Estimates, from a fitted model

For each compound: ML-estimated lattice thermal conductivity [W/(m K)]; ML-estimated Debye temperature θ_D [K]
SnCu3P7 3.94 390
SnS₀.₇₂Se₀.₂₈ 0.90 210
V2TeI (space group R-3m) 4.65 180
Ta₀.₇₇₇₆Zn₀.₀₃₂₄CoSb 2.62 320
Ni₁₂Mg₂As₇ 2.52 330
NiErP 6.4 350
Sb3Ru 3.80 270
Zn₃Cs₂Te₄ 0.65 150
cubic NiIn₂Li (space group Fm-3m) 3.02 270
MnPSe₂.₇₆Te₀.₂₄ 1.85 190
La0.89Fe3.88Co0.12Sb12.02 1.48 310
Y2PS2 4.52 330
Cd₆NiKAs₅ 0.99 190
Sn₃Os 2.20 260
Ba₀.₇₅Sr₀.₂₅Cu₂As₂ 1.68 240
NiSb6Os 2.62 240